Machine-learning estimates, not calculations

Within ML-estimated r2SCAN+rVV10, potassium zinc fluoride (100) [Pm-3m]/copper aluminum oxide (01-12) [R-3m] is found to have a work of separation of 1.6 J/m².
NbAu2(10-10) [P6/mmm]/ThGe(100) [Fm-3m] was studied in ML-estimated r2SCAN+rVV10, where its work of separation equals 3.1 J/m².
Within ML-estimated r2SCAN+rVV10, R-3m Ti5Al2C3(0001) on F-43m BN(111)A (remark: this method failed a lab check: work of separation) is found to have a work of separation of 4.5 J/m².
iron(II,III) oxide (110) [Fd-3m]/cesium zirconium chloride (110) [Fm-3m] was studied in ML-estimated r2SCAN+rVV10 (remark: this method failed a lab check: work of separation), where its work of separation equals 0.5 J/m².
Within ML-estimated r2SCAN+rVV10, BaAg5(11-21) [P6/mmm]/titanium(III) oxide (01-12) [R-3c] is found to have a work of separation of 1.1 J/m².
iron(110) [Im-3m]/terbium vanadate (110) [I41/amd] was studied in ML-estimated r2SCAN+rVV10 (remark: this method failed a lab check: work of separation), where its work of separation equals 1.6 J/m².
Within ML-estimated r2SCAN+rVV10, niobium disilicide (0001) with a Cu3Au(111) overlayer (remark: this method has passed no lab check, and failed one on pairs that react) is found to have a work of separation of 3.2 J/m².
tantalum nitride (10-10) [P-6m2]/indium antimonide (100) [F-43m] was studied in ML-estimated r2SCAN+rVV10 (remark: this method failed a lab check: work of separation), where its work of separation equals 0.6 J/m².